Surrogate-model predictions

surrogate HSE06 gives N on O's site next to Zn on Ti's site in anatase TiO2 in I41/amd (remark: shallow levels aren't counted) a transition level below conduction band (+3/-3) of 1.17 eV.